Learned estimates of DFT results for known or invented materials (not first-principles results):

Q: What does ML-r2SCAN with HSE06 band edges give for an interstitial hydrogen atom in NiWO3F2 (P21) (remark: further charges may be stable)?
A: The transition level above valence band (0/-1) is 4.32 eV.

Task: estimate the ML model of a dielectric-dependent hybrid+SOC result for the β-Al0.75In0.5Ga0.75O3/β-Ga0.75Al1.25O3 heterojunction on a (001) β-Ga2O3 substrate (remark: this method failed a lab check).
Answer: electron barrier from the first layer into the second 1.03 eV

Task: estimate the ML-r²SCAN result for Tl6CrO12 (R-3).
Answer: bulk modulus 140 GPa

Q: What does ML-r²SCAN give for the interchange of one Al atom and one Zr atom in Sr3Al3Zr2SbO14 (P321) (charge: 0)?
A: The energy to exchange two nearby atoms is 1.31 eV.

Task: estimate the ML-r²SCAN result for the interface between AuGa2 and Si(001), with interfacial W.
Answer: interface energy 1.00 J/m²

Task: estimate the ML-r2SCAN+U result for TiFeO3(0 1 0) surface (Cc).
Answer: surface energy 1.15 J/m²

Q: What does ML-r²SCAN give for MgCdSrO3 (Pm)?
A: The estimated band gap is 2.00 eV.

Task: estimate the ML-HSE06+SOC result for the In0.6875Al0.3125As0.5P0.5/MgSe heterojunction on a (001) InP substrate (remark: this method failed a lab check).
Answer: electron barrier from the first layer into the second 0.52 eV

Task: estimate the ML-r²SCAN result for amorphous As24Sb25Ga11Se40 (remark: a learned potential made the glass).
Answer: static dielectric constant 22.6

Task: estimate the ML-HSE06 result for Mn2VPdO6 (P21/c).
Answer: electronic permittivity 8.5

Task: estimate the ML-HSE06+SOC result for the Ga0.9375Al0.0625As/MgS heterojunction on a (110) Si substrate (remark: this method failed a lab check).
Answer: electron barrier from the first layer into the second 0.32 eV

Q: What does ML-r2SCAN and r2SCAN+rVV10 give for RaClF (P4/nmm)?
A: The static dielectric constant is 8.1.

Q: What does ML-r2SCAN+rVV10 give for PdGa(100) with a MnIr(110) overlayer (remark: this method failed a lab check)?
A: The work of separation is 3.42 J/m².

Q: What does ML-r²SCAN give for a dilute Si impurity in bcc Mo?
A: The heat of solution from its element is -0.54 eV.

Task: estimate the ML-DD-RSH-CAM result for a rubidium vacancy in β-K2SO4-type Rb2ZnBr4 (remark: further charges may be stable).
Answer: transition level above valence band (+1/0) 1.29 eV

Q: What does ML-r2SCAN+rVV10 with HSE06 band edges give for arsenic incorporated on the sulfur sublattice in LaPaS4 (R-3m) (in the growth limit that most favours this defect) (remark: further charges may be stable)?
A: The formation energy with Fermi level in mid gap is 1.37 eV.

Task: estimate the ML-r²SCAN result for AgZn2 (Imma).
Answer: plasma frequency 7.86 eV

Q: What does ML-r²SCAN give for Ta2PtW2C2 (Cm)?
A: The formation energy is -0.38 eV per atom.

Task: estimate the ML-r²SCAN result for non-crystalline Ti-Al-O (cation ratio Ti:Al = 59:41) (remark: a learned potential made the glass).
Answer: estimated gap with tail states 2.90 eV

Task: estimate the ML-r²SCAN result for LiLa(CH2)2 (P21/m) (at 300 K).
Answer: isotopically pure lattice thermal conductivity 3.6 W/(m K)

Q: What does ML-r²SCAN give for Mg26Al2As3Au9 (Immm)?
A: The estimated band gap is 0.00 eV.

Task: estimate the ML-r2SCAN+rVV10 result for LaScTe3(0 1 0) surface (Cmcm) (from the bulk band edges).
Answer: ionization energy 4.71 eV

Task: estimate the ML-r²SCAN result for Na6Al6Ga2O15 (P21212).
Answer: electronic permittivity by r2SCAN 2.63

Task: estimate the ML-r²SCAN result for the (001) surface of MoSb2S (P21/m).
Answer: adsorption energy of H by r2SCAN -0.01 eV